Neural-network predictions for real and hypothetical materials:

crystal, symmetry, theory, hyperbolic window width [eV]
SrIrZnSn, "R3m, rhombohedral", ML-r2SCAN meta-GGA, 0.007
Sr2IrO4, I41/acd, ML-r2SCAN meta-GGA, 0.879
Ba₂Pt₆AuV, "C2/m, monoclinic", ML-r2SCAN meta-GGA, 0.000
La₂AlAu, "P4/mmm, tetragonal", ML-r2SCAN meta-GGA, 0.000
Ba2Ir4MgSi3, P-4m2, ML-r2SCAN meta-GGA, 0.000
Cu₂TiIr₂In₃, "Amm2, orthorhombic", ML-r2SCAN meta-GGA, 0.000
Nb₄Co₅Zn, "P4/mmm, tetragonal", ML-r2SCAN meta-GGA, 0.000
Ta₂Co₃Ir₃, "Pmmm, orthorhombic", ML-r2SCAN meta-GGA, 0.000
La3Sc7Ni4, C2/m, ML-r2SCAN meta-GGA, 0.000
MnCu₄Al₅, "P4/mmm, tetragonal", ML-r2SCAN meta-GGA, 0.000
Y2Ag3Sb, R-3m, ML-r2SCAN meta-GGA, 0.000
Ba₄GaGe₃, "Pmm2, orthorhombic", ML-r2SCAN meta-GGA, 0.089
DyCuSb₂, "P2/c, monoclinic", ML-r2SCAN meta-GGA, 0.140
Co2Ni2Zn, I4/mmm, ML-r2SCAN meta-GGA, 0.000
Pd₂Rh₅, "C2/c, monoclinic", ML-r2SCAN meta-GGA, 0.000
YAu₂Pt₂, "P4/nmm, tetragonal", ML-r2SCAN meta-GGA, 0.000